Estimated by a model fitted to DFT

Task: estimate the ML-predicted HSE06 result for the Br_O-Y_Hf pair in monoclinic HfO2.
Answer: binding energy (positive if they attract) (Br_O(-1) + Y_Hf(-1) → Br_O–Y_Hf(-2)) 0.21 eV